formula	space group	system	method	result
Mn6Fe4Si5	P21	-	ML-DFT-r2SCAN	cohesive energy of the solid 4.37 eV/atom
tetragonal C5Hf4Mg	I4/m, No. 87	-	ML-DFT-r2SCAN	fraction of incident sunlight absorbed by an opaque specimen 48.6 %
triclinic Au3Ni2Rh2	P-1, No. 2	-	ML-DFT-r2SCAN	spin polarization at the Fermi level -40 %
Mg6RuPd2Au	R3	-	ML-DFT-r2SCAN	DOS(E_F) 0.381 per eV per atom
tetragonal Be3Br16CoLiMg3	I-4, No. 82	-	ML-r2SCAN+U+rVV10	saturation magnetization 0.046 T
SrMg2P2	P-3m1	-	ML-r2SCAN+rVV10	B/G ratio 1.32
tetragonal Ba2Ce2CoO9W	I4/mmm, No. 139	-	ML-r2SCAN+U	spacing of the two lowest conduction bands in the spin channel of the CBM 0.02 eV
tetragonal AgCoSe2	I-42d, No. 122	-	ML-r2SCAN+rVV10	B 62 GPa
CaV2Al4	I4/mmm	-	ML-DFT-r2SCAN	average sound speed v_avg 5.05 km s⁻¹
Sc3Au9Si2	Immm	-	ML-DFT-r2SCAN	imaginary relative permittivity (2nk) at 633 nm 17.5
tetragonal NbRu3Zn2	P4/mmm, No. 123	-	ML-DFT-r2SCAN	luminous transmittance of a 10 nm thick film 16.9 %
trigonal As2Ca4Cd2Te3	P-3m1, No. 164	V_Te^{×}	ML-r2SCAN+rVV10	ΔM_tot per vacancy 0.002 μB
monoclinic Cl6Cu2Pt	Pc, No. 7	-	ML-r2SCAN+rVV10	vibrational free energy F_vib at T = 50 K 31.8 meV atom⁻¹
trigonal Au4Ba15Ni3Zn2	P-31m, No. 162	-	ML-DFT-r2SCAN	resistivity–mean free path product (ρλ) 50.4 ×10⁻¹⁶ Ω m²
hexagonal Ga3H2In	P6/mmm, No. 191	-	ML-DFT-r2SCAN	plasmonic figure of merit −ε′/ε″ at 633 nm 1.41
orthorhombic Ag9Al8Mg3V8	Cmmm, No. 65	-	ML-DFT-r2SCAN	mean ε2 over 800–2500 nm (interband only, no Drude term) 38.2
NiCoWO6	P42nm	-	ML-PBEsol+U	maximum e_31,f 0.39 C m⁻²
monoclinic Cl48CuIn7Mo8	C2/c, No. 15	-	ML-r2SCAN+U+rVV10 shifted to the HSE06 gap	n at 589 nm 2.05
triclinic C17H10AgF5N4O2	P-1, No. 2	-	ML-r2SCAN+rVV10	electron DOS effective mass 6.3 m₀
RhAuTe4	C2/m	-	ML-r2SCAN+rVV10	stiffness matrix element C12 34 GPa
triclinic HfO6ScV2	P1, No. 1	-	ML-r2SCAN shifted to the HSE06 gap	direct optical absorption onset E_onset at 10 μm⁻¹ 1.70 eV
hexagonal AlKNaP4	P63, No. 173	for T = 300 K	ML-DFT-r2SCAN	frequency at which the normalised accumulated lattice thermal conductivity reaches 90% 183 1/cm
monoclinic Br4STaTl	C2, No. 5	-	ML-r2SCAN+rVV10 shifted to the HSE06 gap	index of refraction along c at a wavelength of 589 nm 2.51
orthorhombic B6P	Pmna, No. 53	-	ML-DFT-r2SCAN	vibrational free energy F_vib at T = 100 K 128.1 meV atom⁻¹